According to ML-r2SCAN meta-GGA, Y4MnBi in P21/m has a density of states at the Fermi level of 0.6 per eV per atom. According to ML-r2SCAN meta-GGA, Co3Sb in Cmcm, no. 63 has an ωp,max of 5.1 eV. At the ML-r2SCAN meta-GGA level, O2La3Rh2 in C2/m shows an unscreened free-carrier plasma energy ħω_p of 2.6 eV. At the ML-r²SCAN+rVV10 level, the copper(001)–ζ-Fe2N-type dimolybdenum carbide (110) interface (remark: this method failed a lab check) shows a Wad (capped at 2γ_metal) of 3.5 J/m^2. At the ML-r2SCAN meta-GGA level, Nd3WO6(AcO3) in P63, no. 173 shows a basal-plane hole effective mass of 7 m_e. At the ML-r2SCAN meta-GGA level, Ca2Pt6Si in Fm-3m, no. 225 (remark: probably metallic, and in good metals electrons carry most of the heat) shows a minimum phonon thermal conductivity of 0.64 W/(m K). At the ML-r2SCAN meta-GGA level, Li5BeVSnO8 in P-42m, no. 111 shows a tensile modulus of 107 GPa. According to ML-r2SCAN meta-GGA, KNaP3 in Fmmm, no. 69 has a hole mass parallel to the c-axis of 1.3 m_e.